interface between Al3Hf and amorphous hafnium oxide by ML-r²SCAN (remark: a learned potential made the glass) → unrelaxed work of separation 2.07 J/m²
interface between barium monosilicide and amorphous silica by ML-r²SCAN (remark: a learned potential made the glass) → unrelaxed work of separation 1.96 J/m²
crystalline Fe on amorphous ZrO2 with 2 O/nm² between them by ML-r²SCAN (remark: a learned potential made the glass) → unrelaxed work of separation 2.43 J/m²
interface between TcSb and amorphous silica by ML-r²SCAN (remark: a learned potential made the glass) → unrelaxed work of separation 0.04 J/m²
Re3Au on amorphous SiO2 by ML-r²SCAN (remark: a learned potential made the glass) → unrelaxed work of separation 0.37 J/m²
interface between crystalline Mo3Ca and amorphous hafnium oxide, interfacial oxygen 4.5 nm⁻² by ML-r²SCAN (remark: a learned potential made the glass) → unrelaxed work of separation 3.18 J/m²
interface between crystalline Ta3ScN4 and amorphous hafnium oxide by ML-r²SCAN (remark: a learned potential made the glass) → unrelaxed work of separation 1.61 J/m²
interface between crystalline CaZn and amorphous alumina by ML-r²SCAN (remark: a learned potential made the glass) → unrelaxed work of separation 2.77 J/m²
interface between Al3Co and amorphous hafnium oxide, interfacial oxygen 7 nm⁻² by ML-r²SCAN (remark: a learned potential made the glass) → unrelaxed work of separation 3.14 J/m²
interface between largely disordered aluminum and amorphous zirconia by ML-r²SCAN (remark: a learned potential made the glass) → unrelaxed work of separation 2.26 J/m²
interface between Pb3Pt and amorphous hafnium oxide, interfacial oxygen 2 nm⁻² by ML-r²SCAN (remark: a learned potential made the glass) → unrelaxed work of separation 1.32 J/m²
interface between Ti3Cu and amorphous hafnium silicate, interfacial oxygen 7 nm⁻² by ML-r²SCAN (remark: a learned potential made the glass) → unrelaxed work of separation 2.21 J/m²
interface between crystalline AlNb and amorphous alumina by ML-r²SCAN (remark: a learned potential made the glass) → unrelaxed work of separation 2.19 J/m²
interface between PbNb and amorphous zirconia by ML-r²SCAN (remark: a learned potential made the glass) → unrelaxed work of separation 0.36 J/m²
interface between Lu3Ta and amorphous zirconia by ML-r²SCAN (remark: a learned potential made the glass) → unrelaxed work of separation 4.73 J/m²
interface between Rh3Au and amorphous alumina by ML-r²SCAN (remark: a learned potential made the glass) → unrelaxed work of separation 0.89 J/m²
interface between crystalline Ti3TaN4 and amorphous hafnium silicate, interfacial oxygen 2 nm⁻² by ML-r²SCAN (remark: a learned potential made the glass) → unrelaxed work of separation 2.04 J/m²
interface between In3Re and amorphous hafnium oxide by ML-r²SCAN (remark: a learned potential made the glass) → unrelaxed work of separation 0.52 J/m²
interface between Pt3Hf and amorphous silica by ML-r²SCAN (remark: a learned potential made the glass) → unrelaxed work of separation 0.71 J/m²
Cr on amorphous HfSiO4 by ML-r²SCAN (remark: a learned potential made the glass) → unrelaxed work of separation 1.92 J/m²
interface between tantalum trialuminide and amorphous alumina, interfacial oxygen 7 nm⁻² by ML-r²SCAN (remark: a learned potential made the glass) → unrelaxed work of separation 2.20 J/m²
interface between largely disordered SrZr and amorphous hafnium oxide by ML-r²SCAN (remark: a learned potential made the glass) → unrelaxed work of separation 3.33 J/m²
interface between crystalline MoAlN2 and amorphous silica by ML-r²SCAN (remark: a learned potential made the glass) → unrelaxed work of separation 1.42 J/m²
interface between crystalline CrMo and amorphous zirconia by ML-r²SCAN (remark: a learned potential made the glass) → unrelaxed work of separation 2.95 J/m²